Machine-learning estimates, not calculations

ML-predicted HSE06 gives a tin–fluorine defect pair (Sn_Ge–F_i) in diamond-cubic germanium a binding energy of the complex (n-type limit, EF = Ec, positive = bound) of -0.01 eV.
estimated HSE06 gives a carbon–nitrogen defect pair (C_Ti–N_O) in rutile titanium(IV) oxide a binding energy of the complex ((C_Ti–N_O)^{7+} from C_Ti^{0} + N_O^{7+}, positive = bound) of 2.18 eV.